scandium aluminum boride (Sc2AlB6) (space group Pbam) by ML-GGA-PBEsol -> modulus of rigidity (G) 174 GPa
intermetallic Ti4NbAl (space group Cmcm) by ML-r²SCAN -> bulk modulus B0 121 GPa
C7H14CaN2O11P2 (space group P-1) by ML-HSE -> predicted band gap 4.59 eV
Ni2WMoS4Cl4 (space group P-6m2) by ML-HSE -> predicted band gap 1.56 eV
chromium titanium nitride (Cr3TiN4) (space group P-3m1), (10-13) surface by ML-r²SCAN -> vacuum work function 3.96 eV
Ga0.125In0.875As/AlSb0.75P0.25 heterojunction on ZnS0.125Se0.875(001) by ML-HSE06 + SOC (remark: this method failed a lab check) -> valence band discontinuity ΔEv (positive if higher in In0.875Ga0.125As) -0.17 eV
BaNiCo3O8 (space group R-3m) by ML-r²SCAN (remark: without LO-TO splitting) -> highest optical phonon frequency at Γ 632 1/cm
thallium tungsten fluoride (TlW3F9) (space group P-3) by ML-HSE -> high-frequency dielectric constant 3.03